an indium phosphide/In0.25Al0.1875Ga0.5625As0.5Sb0.5 heterostructure on In0.75Al0.25As(001) was studied in ML-HSE06 + spin-orbit coupling (remark: this method failed a lab check), where its conduction band offset Ec(In0.25Al0.1875Ga0.5625As0.5Sb0.5) − Ec(InP) equals 0.2 eV.
The (001) face of Ba2Si (space group Pnma, orthorhombic) (from the bulk band edges) was studied in ML-HSE06, where its E_vac − E_VBM equals 2.0 eV.
Within ML-r2SCAN+rVV10, Li2In2SnSbRh2 (space group Pmmm) is found to have a shear modulus G of 41 GPa.
Ca3Al2Ga9 (space group I4/mmm, tetragonal) was studied in ML-r²SCAN, where its shear modulus G equals 32 GPa.
Within ML-r²SCAN, Pd solute in Rh at 600 K is found to have a free energy of grain boundary segregation of -0.2 eV.
NaPb2Br5 (space group Cm, monoclinic) was studied in ML-DD-RSH-CAM with spin-orbit coupling, where its predicted bandgap equals 3.8 eV.
N_O in PrInO3 perovskite was studied in ML-r2SCAN with HSE06 band edges (remark: further charges may be stable; 4f levels left out), where its (0/-) level relative to the valence band maximum equals 2.0 eV.
Within ML-r²SCAN, Nb4Ge3 (space group Pnma, orthorhombic) is found to have a ΔHf of -0.4 eV atom⁻¹.
a-P-Zr-Si-O (cation ratio P:Zr:Si = 88:7:5) was studied in ML-r²SCAN (remark: a learned potential made the glass), where its dielectric constant κ (static) equals 5.6.
PtGa2 on Si(001), with segregated S was studied in ML-r2SCAN with HSE06 band edges (remark: this method failed a lab check), where its electron barrier height equals 0.6 eV.
Within ML-r2SCAN+rVV10, ML phosphorene in contact with arsenic(01-12) is found to have an unrelaxed work of adhesion of 0.4 J m-2.
Within ML-r²SCAN, a-(Mg0.51Ca0.49)O (remark: a learned potential made the glass) is found to have a dielectric constant κ (static) of 12.
a β-Al0.5In0.25Ga1.25O3/β-Al1.25In0.25Ga0.5O3 heterostructure on β-Al1.25In0.25Ga0.5O3(−201) was studied in an ML model of a dielectric-dependent hybrid + spin-orbit coupling (remark: this method failed a lab check), where its valence band offset Ev(β-Al0.5In0.25Ga1.25O3) − Ev(β-Al1.25In0.25Ga0.5O3) equals 0.3 eV.
Within ML-r2SCAN+rVV10, monolayer InSe on Re(10-10) is found to have an unrelaxed work of adhesion of 4.0 J m-2.
Va_Te (q = 0) in BaCu2Te2 (space group Pnma, orthorhombic) (Te-rich) was studied in ML-r²SCAN, where its formation energy equals 2.7 eV.
La2Ti4O11 (space group C2/m, monoclinic) was studied in ML-HSE06 (remark: without LO-TO splitting), where its maximum zone-center phonon frequency (no LO-TO splitting) equals 857 cm-1.
Within ML-r2SCAN+rVV10, amorphous Ge18Sb15Se61S6 (remark: a learned potential made the glass) is found to have a Young's modulus of elasticity of 16 GPa.
Within ML-r²SCAN, Va_Al (q = 0) in ordered CaIn0.5Al0.5 (space group I-43m, cubic) (Al-rich) is found to have a formation energy of 0.9 eV.
Within ML-r²SCAN, LaTiTaO6 (space group C2, monoclinic) (remark: without LO-TO splitting) is found to have a maximum zone-center phonon frequency (no LO-TO splitting) of 774 cm-1.
a lanthanum aluminate/barium germanate heterostructure on YLuO3(001) was studied in an ML model of a dielectric-dependent hybrid + spin-orbit coupling (remark: this method failed a lab check), where its valence band offset Ev(LaAlO3) − Ev(BaGeO3) equals 0.0 eV.
GaSb/In0.25Ga0.75P0.3125Sb0.6875 on InP(001) was studied in ML-HSE06 + spin-orbit coupling (remark: this method failed a lab check), where its valence band offset Ev(GaSb) − Ev(In0.25Ga0.75P0.3125Sb0.6875) equals 0.3 eV.
Within ML-r2SCAN+rVV10, the (001) face of Ge4TeRh (space group P2_1/m, monoclinic) is found to have a work function Φ of 4.7 eV.
Within ML-r2SCAN+rVV10, averaged at 300 K, MgThF6 (space group P-31c) is found to have an average hole effective mass of 6 m_0.
CaZn5Te4S2 (space group Pmc2_1, orthorhombic) was studied in ML-HSE06, where its high-frequency relative permittivity equals 6.2.